C16H16BClFeO3 (P2/c) by ML-r2SCAN+rVV10 => predicted band gap 3.00 eV